Machine-learning estimates, not calculations

P-31c Ti3O(0001)/Pnma cobalt monoboride (001) junction by ML-estimated r²SCAN+rVV10 → work per unit area to separate the interface into two free surfaces 6.46 J/m^2